Estimates, from a fitted model

# ML-estimated forbidden gap [eV]; ML-estimated Young's modulus [GPa]; ML-estimated volume per atom V₀ [Å³]; ML-estimated bulk modulus [gigapascals]
PbBa$_{7}$Cl$_{2}$F$_{14}$ is 6.18 60 19.6 52
EuSeO3 is 2.58 95 14.3 79
V$_{2}$Ru$_{2}$Pb$_{5}$O$_{14}$ (vanadium ruthenium lead oxide) is 1.59 68 14.6 59
KCd4Ga5O12 is 2.85 110 13.2 118
Cd$_{0.06}$Mg$_{1.94}$Si (cadmium magnesium silicide) is 0.84 104 21 54
Nd0.1Rb2AgSb0.9Br6 is 2.18 21.2 35 21.6
Cs5Hf8.4Mo12.6Se23 is 0.63 55 25 36.1
Zn$_{0.68}$Cd$_{0.32}$S (zinc cadmium sulfide) is 3.10 73 21 71
RbZrCuO$_{3}$ (rubidium zirconium copper oxide) is 2.97 82 16.8 72
Na$_{2}$Y$_{2}$Sb$_{2}$O$_{3}$Cl$_{8}$ is 3.76 29.1 24 24.1
selenium monoxide is 3.07 27.5 18.8 18.6
MgRb$_{2}$ZrSe$_{4}$ (magnesium rubidium zirconium selenide) is 2.26 36.7 30 25.6
As$_{0.1}$P$_{1.9}$S$_{6}$SbY is 2.10 36.7 24 26.5
Sr$_{2}$TmBiO$_{6}$ (strontium thulium bismuth oxide) is 2.70 168 14.6 131
BaCr$_{2}$S$_{4}$ is 1.46 86 21 67
cubic PCuSi (F$\bar{4}$3m) is 1.47 132 17.2 89